Predictions of a model fitted to DFT for known or invented materials (not first-principles results):

Calculations on Cu2MgSiS4 (110) (Pmn2_1)/YVO4 (110) (I4_1/amd) with ML-r2SCAN+rVV10 (remark: this method failed a lab check) yield a work per unit area to separate the interface into two free surfaces of 0.57 J m-2.

With ML-r2SCAN+rVV10, we obtain for CaTiO3 (010) (Pnma)/HfTe5 (010) (Cmcm) (remark: this method failed a lab check) a work per unit area to separate the interface into two free surfaces of 0.34 J m-2.

Calculations on PtCoO2 (0001) (R-3m)/Rh (111) (Fm-3m) with ML-r2SCAN+rVV10 (remark: this method failed a lab check) yield a work per unit area to separate the interface into two free surfaces of 5.88 J m-2.

Calculations on Sr2PdO3 (001) (Immm)/YCuO2 (11-22) (P6_3/mmc), lattice match 2 with ML-r2SCAN+rVV10 (remark: this method failed a lab check) yield a work per unit area to separate the interface into two free surfaces of 1.31 J m-2.

With ML-r2SCAN+rVV10, we obtain for Hf (10-10) (P6_3/mmc)/Sn (101) (I4_1/amd), lattice match 4 (remark: this method failed a lab check) a work per unit area to separate the interface into two free surfaces of 2.95 J m-2.

With ML-r2SCAN+rVV10, we obtain for NiSb (10-10) (P6_3/mmc)/GaAs (111)A (F-43m), lattice match 2 (remark: this method failed a lab check) a work per unit area to separate the interface into two free surfaces of 1.07 J m-2.

Calculations on C2/m MgMoO4(010) on 4H SiC(11-20) with ML-r2SCAN+rVV10 (remark: this method failed a lab check) yield a work per unit area to separate the interface into two free surfaces of 1.39 J m-2.

Calculations on TaC (100) (Fm-3m)/Sc2S3 (001) (Fddd) with ML-r2SCAN+rVV10 (remark: this method failed a lab check) yield a work per unit area to separate the interface into two free surfaces of 0.93 J m-2.

With ML-r2SCAN+rVV10, we obtain for Au (111) (Fm-3m)/ScRh3 (100) (Pm-3m), lattice match 3 (remark: this method failed a lab check) a work per unit area to separate the interface into two free surfaces of 3.50 J m-2.

Calculations on Xe (100) (Fm-3m)/W (110) (Im-3m) with ML-r2SCAN+rVV10 (remark: this method failed a lab check) yield a work per unit area to separate the interface into two free surfaces of 0.26 J m-2.

With ML-r2SCAN+rVV10, we obtain for R3m MoS2(0001) on I41/amd ZrSiO4(100) (remark: this method failed a lab check) a work per unit area to separate the interface into two free surfaces of 0.33 J m-2.

Calculations on Ca5P3O12F (0001) (P6_3/m)/HfO2 (101) (P4_2/nmc) with ML-r2SCAN+rVV10 (remark: this method failed a lab check) yield a work per unit area to separate the interface into two free surfaces of 1.00 J m-2.

With ML-r2SCAN+rVV10, we obtain for Cmcm Fe3Al2Si4(010) on Pmc21 AlGaN2(010) [wurtzite (10-10)] (remark: this method failed a lab check) a work per unit area to separate the interface into two free surfaces of 2.72 J m-2.

With ML-r2SCAN+rVV10, we obtain for Mg2Sn (110) (Fm-3m)/GaN (110) (F-43m) (remark: this method failed a lab check) a work per unit area to separate the interface into two free surfaces of 1.52 J m-2.

With ML-r2SCAN+rVV10, we obtain for PtCoO2 (01-12) (R-3m)/NaBr (100) (Fm-3m) (remark: this method failed a lab check) a work per unit area to separate the interface into two free surfaces of 0.51 J m-2.

Calculations on Cu3Sn (100) (Pmmn)/ErMg (110) (Pm-3m), lattice match 4 with ML-r2SCAN+rVV10 (remark: this method failed a lab check) yield a work per unit area to separate the interface into two free surfaces of 2.56 J m-2.

Calculations on Co2AlSi2 (01-11) (P-3m1)/PtF4 (010) (Fdd2) with ML-r2SCAN+rVV10 (remark: this method failed a lab check) yield a work per unit area to separate the interface into two free surfaces of 3.97 J m-2.

Calculations on P-3m1 Mg3Sb2(01-11) on I-42m Cu2CdGeTe4(001), fit 2 with ML-r2SCAN+rVV10 (remark: this method failed a lab check) yield a work per unit area to separate the interface into two free surfaces of 0.64 J m-2.

With ML-r2SCAN+rVV10, we obtain for SrF2 (110) (Fm-3m)/SrCaGe (001) (Pnma) (remark: this method failed a lab check) a work per unit area to separate the interface into two free surfaces of 0.85 J m-2.

With ML-r2SCAN+rVV10, we obtain for Ni3Ge (110) (Pm-3m)/CdSnAs2 (101) (I-42d), lattice match 2 (remark: this method failed a lab check) a work per unit area to separate the interface into two free surfaces of 2.78 J m-2.

With ML-r2SCAN+rVV10, we obtain for MgNb2O6 (110) (Pbcn)/HoRh (110) (Pm-3m) (remark: this method failed a lab check) a work per unit area to separate the interface into two free surfaces of 2.12 J m-2.

Calculations on BeO (10-10) (P6_3mc)/SrHg (110) (Pm-3m) with ML-r2SCAN+rVV10 (remark: this method failed a lab check) yield a work per unit area to separate the interface into two free surfaces of 1.01 J m-2.

Calculations on Zr2Ni (101) (I4/mcm)/PtSi (100) (Pnma) with ML-r2SCAN+rVV10 (remark: this method failed a lab check) yield a work per unit area to separate the interface into two free surfaces of 4.22 J m-2.

Calculations on Pt (100) (Fm-3m)/CdSnAs2 (110) (I-42d), lattice match 4 with ML-r2SCAN+rVV10 (remark: this method failed a lab check) yield a work per unit area to separate the interface into two free surfaces of 2.91 J m-2.

Calculations on SrN6 (011) (Fddd)/LaNbO4 (110) (C2/c) with ML-r2SCAN+rVV10 (remark: this method failed a lab check) yield a work per unit area to separate the interface into two free surfaces of 0.73 J m-2.

Calculations on Fm-3m Au(111) on I4/mcm RbInTe2(110) with ML-r2SCAN+rVV10 (remark: this method failed a lab check) yield a work per unit area to separate the interface into two free surfaces of 0.53 J m-2.

Calculations on Mo2N (001) (I4_1/amd)/Ru (10-11) (P6_3/mmc) with ML-r2SCAN+rVV10 (remark: this method failed a lab check) yield a work per unit area to separate the interface into two free surfaces of 4.58 J m-2.

With ML-r2SCAN+rVV10, we obtain for NbN (10-10) (P-6m2)/CdCl2 (0001) (R-3m) (remark: this method failed a lab check) a work per unit area to separate the interface into two free surfaces of 0.25 J m-2.

With ML-r2SCAN+rVV10, we obtain for P4/nmm BaZrN2(001) on I-42d ZnSnAs2(110) (remark: this method failed a lab check) a work per unit area to separate the interface into two free surfaces of 0.65 J m-2.

With ML-r2SCAN+rVV10, we obtain for AgAlS2 (101) (I-42d)/Bi4O7 (010) (P-1) (remark: this method failed a lab check) a work per unit area to separate the interface into two free surfaces of 0.95 J m-2.

Calculations on NbRu (111) (P4/mmm)/GaSb (111)B (F-43m), lattice match 4 with ML-r2SCAN+rVV10 (remark: this method failed a lab check) yield a work per unit area to separate the interface into two free surfaces of 3.31 J m-2.

With ML-r2SCAN+rVV10, we obtain for Sc2C (0001) (P-3m1)/Ge2As2Te5 (0001) (P-3m1) (remark: this method failed a lab check) a work per unit area to separate the interface into two free surfaces of 2.05 J m-2.